Ca₂Pt₃ in Cmce / ML-DFT-PBEsol / electron-phonon resistivity at 300 K 20.4 μΩ cm
MoAlGe₂ in P4₂/mnm / ML-DFT-r2SCAN / electron-phonon resistivity at 300 K 60 μΩ cm
Hf₂TiC₃ in P3̄m1 / ML-DFT-r2SCAN / electron-phonon resistivity at 300 K 14.1 μΩ cm
V₈MnN₄ in P6₃/mmc / ML-DFT-PBEsol / electron-phonon resistivity at 300 K 58 μΩ cm